Estimated by a model fitted to DFT

| formula | symmetry | case | functional | remark | result |
|---|---|---|---|---|---|
| HfZrO4 | Pc | nearest-neighbour pair of substitutional Ga on the Zr site and the Cu_i defect, an ordered alloy | ML-HSE06 | - | fixed-charge binding energy (q = -2) 0.54 eV |
| monoclinic HfO2 | P21/c | B atom occupying a Hf site paired with a Co interstitial | ML-predicted HSE06 | shallow levels aren't counted | transition level above valence band (-2/-3) 5.41 eV |
| 4H-SiC | - | zirconium at a carbon site beside a P_Si substitution | ML-HSE06 | - | binding energy (positive if they attract) (P_Si(+1) + Zr_C(+2) → P_Si–Zr_C(+3)) -0.09 eV |
| diamond cubic Si | Fd-3m | single Lu atom replacing Si as a nearest neighbour of a single Na interstitial | estimated HSE06 | - | binding energy of the complex formed via Lu_Si(-1) + Na_i(+1) → Lu_Si–Na_i(0) 0.69 eV |
| InGaZnO4 | P2/m | Ga substituting for Zn directly beside an interstitial Fe atom, an ordered alloy | ML-HSE06 | shallow levels aren't counted | depth of the +2/+1 level below the CBM 0.71 eV |
| β-Ga2O3 | - | S on O's site next to interstitial Cr | ML-predicted HSE06 | shallow levels aren't counted | thermodynamic +6/+5 level above the valence band 0.34 eV |
| α-Al2O3 | - | nearest-neighbor pair of W in place of one Al atom and an In_Al substitution | estimated HSE06 | - | binding energy (positive if they attract) (In_Al(0) + W_Al(+2) → In_Al–W_Al(+2)) 0.02 eV |
| tetragonal ZrO2 | - | Sn on the Zr site paired with a Zr vacancy carrying total charge -4 | ML-r2SCAN | - | rate-limiting migration barrier 2.97 eV |